Estimates, from a fitted model

# ML-estimated low-frequency dielectric constant
GePbSeO6 (P312): 23
Sr2BeSb2: 16
I3N: 6.6
TaSnNdO6: 22
PbHf0.81Ge0.19O3: 72
ErMoClO4: 10
BaTe2CuO8 (Pbca): 11
Na8Ce3Er2S12: 12
LiMg0.94Zn0.06PO4: 7.2
Nd3S2NO: 19
TbSiVO6: 12
Cs2Fe2As2O9: 9
WSeO4: 16
Li2NiZrO4 (Fm-3m, cubic): 16
CaNi2(SBr4)3: 5.6
Sr0.01Mg0.99O: 10
NaAuCl4O12: 5.4
BaCaEu2S2O11: 11
Ca4GdLa3O10: 24
ZrMgP2O8 (P2/c): 9
Ca2SmAsO6: 16
BaCsB9O15: 5.8
NaZn0.1Sn1.9O4: 12
Cs2PdF4: 5.2
GeH6C2O7 (Pcca, orthorhombic): 4.6
NaCsWO4: 6.3
YbLuO3: 20
GeO0.6Se0.4: 16
Mg7Mn4O12: 11
Ba3MgTa2S9: 32
BaGdBr5: 9
NaRh(SiO3)2: 7.2